Estimates, from a fitted model

# ML-estimated band gap [eV]; ML-estimated hardness [GPa]; ML-estimated formation energy [eV/atom]; ML-estimated melting temperature T_m [kelvin]
BaScTlS<sub>3</sub> | 2.07, 2.12, -1.85, 1503
FBr | 2.71, 0.75, -0.58, 250
Re4(F2O)3 | 1.57, 6.5, -1.76, 1081
GaHgSe2 | 1.32, 1.29, -0.51, 953
CsPb<sub>1.6</sub>Sn<sub>0.4</sub>Cl<sub>5</sub> | 3.93, 0.466, -1.50, 726
C9.9N0.1H8 (P21/c) | 3.46, 1.88, 0.06, 450
Rb4Zr2.96Hf0.04Se14 | 1.85, 1.36, -1.15, 1091
Dy0.5Y1.5SrS4 (I-43d) | 2.85, 3.19, -2.40, 1886
DyYO<sub>3</sub> | 5.65, 7.7, -3.91, 2511
Mg<sub>2</sub>Si<sub>0.21</sub>Ge<sub>0.79</sub> | 0.70, 5.2, -0.34, 1344
Li<sub>2</sub>PdS<sub>2</sub> | 1.50, 2.36, -1.02, 1146
ScGaCu<sub>0.3</sub>Zn<sub>0.7</sub>O<sub>4</sub> | 3.23, 9.8, -2.66, 1911
Pd<sub>0.9</sub>Ba<sub>0.1</sub>F<sub>2</sub> | 2.48, 3.08, -1.84, 1043
AlSb<sub>2</sub>I<sub>3</sub>Cl<sub>14</sub> | 2.03, 0.91, -0.87, 363
Rb9Bi13O24 | 2.75, 2.09, -1.42, 1037
Rb<sub>4</sub>Fe<sub>2</sub>Hg<sub>2</sub>GeO<sub>9</sub> | 2.33, 2.62, -1.52, 1122
FeGa<sub>2.88</sub>Al<sub>0.12</sub> | 0.41, 6.1, -0.21, 1032
K6Ge2Te7 | 1.51, 0.93, -0.85, 900
HoCs(MoO4)2 | 3.79, 3.50, -2.54, 1449
Cs<sub>2</sub>GeGa<sub>2</sub>Se<sub>7</sub>Pd | 1.70, 1.78, -0.84, 988
Ga<sub>1.5</sub>Cu<sub>1.42</sub>S<sub>1.58</sub> | 1.79, 3.43, -0.57, 1158
Ca2CuO2Cl0.4Br1.6 | 2.07, 3.08, -2.29, 1313
SiSe<sub>0.6</sub>S<sub>1.4</sub> (#14) | 3.04, 1.39, -0.79, 915